Surrogate-model predictions

estimated r2SCAN+rVV10 run on NiMnSb (100)/Hf2Ge (211) interface finished: work of separation (WoS) = 3.33 J m-2
estimated r2SCAN+rVV10 run on RhSi (110)/Na (110) interface finished: work of separation (WoS) = 1.53 J m-2
estimated r2SCAN+rVV10 run on Co2AlSi2 (0001)/Nb3Se4 (10-10) interface finished: work of separation (WoS) = 1.51 J m-2
estimated r2SCAN+rVV10 run on MnBi (10-10)/Ba2SnO4 (001) interface (remark: this method failed a lab check: work of separation) finished: work of separation (WoS) = 0.44 J m-2
estimated r2SCAN+rVV10 run on Cu (100)/RhSi (100) interface finished: work of separation (WoS) = 2.92 J m-2
estimated r2SCAN+rVV10 run on WSi2 (101)/NdCd (111) interface finished: work of separation (WoS) = 2.7 J m-2
estimated r2SCAN+rVV10 run on PtSn (10-10)/CuGaSe2 (101) interface (remark: this method failed a lab check: work of separation) finished: work of separation (WoS) = 0.87 J m-2
estimated r2SCAN+rVV10 run on CsCl (110)/Pb2ZrTiO6 (100) [perovskite (110)] interface finished: work of separation (WoS) = 0.53 J m-2